All results below come from a machine-learned surrogate that estimates what the named method would give; none is a calculation or measurement. Some random noise has been added.

Next is the W(110)/ζ-Fe2N-type V2C(111) junction incorporating B at 5.6 atoms per nm² (remark: not checked against measurements), where ML-estimated r2SCAN puts the interfacial work of separation at 4.47 J/m2.
Estimated interstitial binding energy (relative to the existing neutral cluster and a distant neutral interstitial, positive if bound) for the Pt interstitial attached to a cluster of two Bi substituted next to a vacancy in silicon (ML-estimated HSE06): 2.47 eV.
Within ML-estimated r2SCAN+rVV10, the relaxed separation work (lower of the values for leaving the impurity on the film or on the substrate) for Ir(111) bonded to Al-ended Ti3AlC2(0001) (312 MAX structure) with 5.3 C atoms per square nanometre in between (remark: this method has passed no lab check, and failed one on pairs that react) comes to 3.68 J/m2.
The defect-pair binding energy obtained with ML-estimated HSE06 for Zr on the Mo sublattice paired with a single Ag atom replacing Mo at nearest-neighbour distance in monolayer MoS2 (remark: all defects neutral) is about 1.1 eV.
Our ML-estimated HSE06 estimate of the binding energy (neutral pair relative to its separate neutral parts, positive if bound) for the first-neighbour pair formed by a single C interstitial and a single Zn interstitial in CeO2 is about 2.7 eV.
According to ML-estimated r2SCAN+rVV10, the relaxed work of separation (impurity left on the energetically preferred surface) for the interface between Mo(110) and A-type sesquioxide-type La2O3(0001) containing 0.87 ML of S (remark: this method failed a lab check: a work of adhesion's change between two substrates) equals 0.56 J/m².
For the association energy (energy released on pairing, with all species neutral) for a defect pair in silicon with an extra W atom between lattice sites next to Au on the Si sublattice, the ML-estimated HSE06 value is 1.8 eV.
For the nearest-neighbour pair of a single Nb atom replacing Si and a single Ta interstitial in SiGe (F-43m), the ML-estimated HSE06 complex binding energy (sum of the two neutral formation energies minus that of the neutral pair) is about 1.7 eV.
Our ML-estimated r2SCAN estimate of the best-site segregation energy for the B_i defect at the buried interface of amorphous Sc0.9Al0.1O1.5-covered Si(001) (remark: an idealized interface; a learned potential made the glass) is about -1.3 eV.
In ML-estimated r2SCAN, the segregation energy (dopant energy at the best interface site minus that inside the semiconductor) associated with an extra Na atom between lattice sites at the Re/Si(111) interface (remark: an idealized interface) is 0.1 eV.
According to ML-estimated r2SCAN, the bulk-to-interface transfer energy (dopant energy at the best interface site minus that in the semiconductor) for Nb on Ge(001) with Pd at an interstitial site at the interface (remark: an idealized interface) equals -1.80 eV.
We report the ML-estimated r2SCAN interfacial segregation energy (energy at the preferred interface site, taking the semiconductor interior as zero) for the Nb3Ge/Si(111) heterointerface hosting substitutional B on the Si site (remark: an idealized interface) as -1.2 eV.
Modelling Al on the Ge sublattice at an interface site in the NiSi/Ge(110) stack (remark: an idealized interface) with ML-estimated r2SCAN, one finds that the segregation energy (best interface site versus semiconductor bulk, negative values favour pile-up) is -0.6 eV.
